Estimated by a model fitted to DFT

HfIr3(110) on top of ScAl3(110) by estimated r²SCAN+rVV10 → work per unit area to separate the interface into two free surfaces 6.19 J/m^2
LaZn5(0001) on top of LiBr(100) by estimated r²SCAN+rVV10 (remark: this method failed a lab check: work of separation) → work per unit area to separate the interface into two free surfaces 0.43 J/m^2
Al(110) on top of NiSi(011) by estimated r²SCAN+rVV10 → work per unit area to separate the interface into two free surfaces 2.38 J/m^2
Cu(110) on top of CoSi(110) by estimated r²SCAN+rVV10 → work per unit area to separate the interface into two free surfaces 3.34 J/m^2
P-6m2 WN(10-10) on Pnma BiCuS2(001) by estimated r²SCAN+rVV10 (remark: this method failed a lab check: work of separation) → work per unit area to separate the interface into two free surfaces 0.45 J/m^2
I4/mmm HfH2(101) on Pm-3m LiTl(100) by estimated r²SCAN+rVV10 → work per unit area to separate the interface into two free surfaces 1.35 J/m^2
LaNi2(111) on top of Cd(0001) by estimated r²SCAN+rVV10 → work per unit area to separate the interface into two free surfaces 1.67 J/m^2
Imma BaPbO3(100) on P41212 SiO2(100) by estimated r²SCAN+rVV10 → work per unit area to separate the interface into two free surfaces 2.82 J/m^2
YAg(100) on top of Pt(111) by estimated r²SCAN+rVV10 → work per unit area to separate the interface into two free surfaces 5.08 J/m^2
Cu3Al(001) on top of MgCu2(111) by estimated r²SCAN+rVV10 → work per unit area to separate the interface into two free surfaces 3.27 J/m^2
Pm-3m SrTl(111) on P-6m2 WN(10-12) by estimated r²SCAN+rVV10 → work per unit area to separate the interface into two free surfaces 2.38 J/m^2
Ac2O3(0001) on top of BAs(111)A by estimated r²SCAN+rVV10 → work per unit area to separate the interface into two free surfaces 1.58 J/m^2